Surrogate-model predictions

## film of fcc Cu(100) on tetragonal KAlF4(001)
ML-r2SCAN+rVV10 results
remark: this method failed a lab check: work of separation
work of separation: 0.2 J/m²

## TiN(001) on CeO2(111)
ML-r2SCAN+rVV10 results
remark: this method failed a lab check: a work of adhesion's change between two substrates
work of separation: 1.6 J/m²

## Pm-3m HfRu(110) on P6322 Ni3N(0001)
ML-r2SCAN+rVV10 results
work of separation: 4.8 J/m²

## film of CsCl-type ErMg(100) on cubic TiW(111) [bcc (111)]
ML-r2SCAN+rVV10 results
work of separation: 3.5 J/m²

## film of bct In(110) on cubic Co2MnSi(111)
ML-r2SCAN+rVV10 results
work of separation: 2.9 J/m²

## film of hexagonal MoP(0001) on triclinic Ca2V2O7(001)
ML-r2SCAN+rVV10 results
remark: this method failed a lab check: work of separation
work of separation: 1.9 J/m²

## P63/mmc ZrNi3(10-10) on Fd-3m LuRh2(100)
ML-r2SCAN+rVV10 results
work of separation: 3.8 J/m²

## film of hexagonal ScB2(11-20) on rhombohedral KBrO3(11-20)
ML-r2SCAN+rVV10 results
remark: this method failed a lab check: work of separation
work of separation: 3.7 J/m²